Approximate values from a learned model for known or invented materials (not simulated directly):

The neutral Au vacancy in Au2Ge (P-3, trigonal) was studied in ML-r²SCAN, where its M_tot(with vacancy) − M_tot(pristine) equals 0.00 Bohr magnetons. Within ML-r²SCAN, the neutral Co vacancy in Co21Cu6Al25Fe2 (Pmmm, orthorhombic) is found to have a M_tot(with vacancy) − M_tot(pristine) of 0.96 Bohr magnetons. Within ML-r²SCAN, the neutral Ga vacancy in LaNiGa3 (Cmcm, orthorhombic) is found to have a M_tot(with vacancy) − M_tot(pristine) of 0.00 Bohr magnetons. Within ML-r²SCAN, the neutral Pt vacancy in Mo2Rh6Pt (C2/m, monoclinic) is found to have a M_tot(with vacancy) − M_tot(pristine) of 0.00 Bohr magnetons. Within ML-r²SCAN+rVV10, the neutral Cu vacancy in Cu3TiTe3Ba (R3m, rhombohedral) is found to have a M_tot(with vacancy) − M_tot(pristine) of 0.01 Bohr magnetons. Within ML-r²SCAN, a neutral Si vacancy in Nb2SiC (P63/mmc) is found to have a M_tot(with vacancy) − M_tot(pristine) of 0.00 Bohr magnetons. Within ML-r²SCAN, the neutral N vacancy in KTaN2 (R-3m, rhombohedral) is found to have a M_tot(with vacancy) − M_tot(pristine) of 0.00 Bohr magnetons. The neutral Te vacancy in Ga2SnTe (I-42d, tetragonal) was studied in ML-r²SCANh, where its M_tot(with vacancy) − M_tot(pristine) equals 0.00 Bohr magnetons. A neutral N vacancy in Zr2TaN3 (Cmcm) was studied in ML-r²SCAN, where its M_tot(with vacancy) − M_tot(pristine) equals 0.00 Bohr magnetons. Within ML-r²SCAN, the neutral S vacancy in ordered Hf0.5Ti0.5S (R-3m, rhombohedral) is found to have a M_tot(with vacancy) − M_tot(pristine) of 0.00 Bohr magnetons. The neutral O vacancy in Na2PtAl3O6 (R-3m, rhombohedral) was studied in ML-r²SCAN, where its M_tot(with vacancy) − M_tot(pristine) equals 0.01 Bohr magnetons. Within ML-HSE06, the neutral O vacancy in Cs3Mn2NbO6 (C2/m, monoclinic) is found to have a M_tot(with vacancy) − M_tot(pristine) of 0.00 Bohr magnetons. Within ML-r²SCAN+U, the neutral O vacancy in Li3Pb3Ti2O10 (P-1, triclinic) is found to have a M_tot(with vacancy) − M_tot(pristine) of 0.00 Bohr magnetons. Within ML-r²SCAN, the neutral Ga vacancy in ScIr2Ga (Fm-3m, cubic) is found to have a M_tot(with vacancy) − M_tot(pristine) of -0.01 Bohr magnetons. The neutral Ta vacancy in Dy2Ta3Sn4 (Pnma, orthorhombic) was studied in ML-r²SCAN (remark: 4f moments left out), where its M_tot(with vacancy) − M_tot(pristine) equals 0.00 Bohr magnetons. Within ML-r²SCAN, the neutral N vacancy in Zr2ZnN (Cmcm, orthorhombic) is found to have a M_tot(with vacancy) − M_tot(pristine) of 0.00 Bohr magnetons. The neutral Zn vacancy in BeZnGe2As4 (I-4, tetragonal) was studied in ML-r²SCAN, where its M_tot(with vacancy) − M_tot(pristine) equals 0.00 Bohr magnetons. The neutral O vacancy in IrTaO4 (C2/m, monoclinic) was studied in ML-r²SCAN, where its M_tot(with vacancy) − M_tot(pristine) equals 0.00 Bohr magnetons. A neutral Mg vacancy in Cd2Ir2Mg7 (Fd-3m) was studied in ML-PBEsol, where its M_tot(with vacancy) − M_tot(pristine) equals 0.00 Bohr magnetons. The neutral O vacancy in inverse spinel NiGa2O4 (P4_122, tetragonal) was studied in ML-r²SCAN, where its M_tot(with vacancy) − M_tot(pristine) equals 0.00 Bohr magnetons. Within ML-r²SCAN, the neutral O vacancy in SrIrO3 (I4/mcm, tetragonal) is found to have a M_tot(with vacancy) − M_tot(pristine) of 0.02 Bohr magnetons. Within ML-r²SCAN, the neutral N vacancy in Zn2GeN2 (Cmce, orthorhombic) is found to have a M_tot(with vacancy) − M_tot(pristine) of 0.00 Bohr magnetons. The neutral O vacancy in KTa2O6 (P-31m, trigonal) was studied in ML-r²SCAN, where its M_tot(with vacancy) − M_tot(pristine) equals -0.18 Bohr magnetons. Within ML-r²SCAN, the neutral O vacancy in Ba12BiTi7O32 (Cm, monoclinic) is found to have a M_tot(with vacancy) − M_tot(pristine) of -0.04 Bohr magnetons. The neutral Hf vacancy in Hf4AuAl11 (P4mm, tetragonal) was studied in ML-r²SCAN, where its M_tot(with vacancy) − M_tot(pristine) equals 0.00 Bohr magnetons. Within ML-r²SCAN, a neutral N vacancy in TiGa2N3 (Immm) is found to have a M_tot(with vacancy) − M_tot(pristine) of 0.00 Bohr magnetons. The neutral Ga vacancy in BiGaSe (P3m1, trigonal) was studied in ML-r²SCAN+rVV10, where its M_tot(with vacancy) − M_tot(pristine) equals 0.00 Bohr magnetons. The neutral N vacancy in HfPtSiN (P4/nmm, tetragonal) was studied in ML-r²SCAN, where its M_tot(with vacancy) − M_tot(pristine) equals 0.00 Bohr magnetons. The neutral Rh vacancy in Ba12In3RhAu5 (P-3m1, trigonal) was studied in ML-r²SCAN, where its M_tot(with vacancy) − M_tot(pristine) equals 0.01 Bohr magnetons. The neutral S vacancy in P2SSe2 (R-3m, rhombohedral) was studied in ML-r²SCAN+rVV10, where its M_tot(with vacancy) − M_tot(pristine) equals 0.00 Bohr magnetons. A neutral N vacancy in Ga3B7As3N7 (P3) was studied in ML-r²SCAN, where its M_tot(with vacancy) − M_tot(pristine) equals 0.64 Bohr magnetons. The neutral O vacancy in Cd4In2O7 (P6_3/mmc, hexagonal) was studied in ML-r²SCAN, where its M_tot(with vacancy) − M_tot(pristine) equals 0.00 Bohr magnetons.